Estimates, from a fitted model

Columns: ML-estimated bandgap [electron volts]; ML-estimated isotropic shear modulus [GPa]
La0.5Pr1.5CoTiO6: 1.7 75
LiPrSiS4 (#4): 3.5 23.6
KCdSbTe3: 1.1 10.1
Ga0.4Y0.6N (gallium yttrium nitride): 2.9 70
Li1.4Na0.6PtO3 (lithium sodium platinum oxide): 2.2 49.9
Sr1.9Eu0.1BiInS5: 2.2 23.6
GaZnSP: 2.6 43.7
Rb2NaAlP2 (rubidium sodium aluminum phosphide) (#72): 1.9 14.1
SrYKS3 (strontium yttrium potassium sulfide): 3.9 28.4
Ga3SiAg3O8: 3.0 33.2
Cd0.5In1.56Bi0.69Ag0.25Te4: 0.57 14.5
GaAs0.69Sb0.31: 0.9 41.8
Y2MoWO9 (yttrium molybdenum tungsten oxide): 3.3 51
In1.84Ga0.16CuS3.5 (indium gallium copper sulfide): 1.5 24.4
NaSc0.99Sb0.01Se2: 2.3 29.2
Cu2NiSn0.85Si0.15Se4: 1.1 22.9
CdW0.44Te0.56O3: 3.5 24.8
ScSF0.5Cl0.5: 2.9 28.2
RbHgCl3 (rubidium mercury chloride): 3.4 10.3
Ag3Se4F: 1.5 10.0
InSb0.988N0.012: 0.13 21.9
InTe0.98S0.02: 0.35 16.0
RbCuZrTe0.3S2.7: 1.2 24.5
Rb2SeI6: 1.3 5.8
NbTl3Te4 (I-43m): 1.1 7.7
Cu2NiP2O8: 2.7 48.0
Na5TlTe0.8O3.2: 2.1 16.8
Ba3Er2(TaS4)4: 1.5 27.9
KGd2Ag3S5 (potassium gadolinium silver sulfide): 2.2 24.5
Al5O0.5C2.5N: 2.0 105
Ho4InAsS9: 2.1 31.5
K2Pt2.7Pd0.3Se4 (potassium platinum palladium selenide) (#69): 1.4 8.6